Predictions of a model fitted to DFT:

Compound	Symmetry	Functional	Universal anisotropy
Cr3CaIn2C2	P3m1	ML-r2SCAN	0.075
Sr3Cu2Ga2	C2/m	ML-r2SCAN	1.35
Pt₉Ge₃B₅	P6̄2m	ML-r2SCAN	0.94
La₅Si₂Sn₅Ge₃Ir₆Rh₄	I4mm	ML-r2SCAN	0.122
actinium yttrium cobalt germanide (AcYCoGe₂)	P1̄	ML-r2SCAN	0.40
U-Pd-Sn compound U₂Pd₂Sn	P2/m	ML-r2SCAN	0.46
Be2TeSe	I-42d	ML-r²SCAN+rVV10	0.43
Sr₃Ti₂InNi₈Rh₂	C2/m	ML-r2SCAN	0.73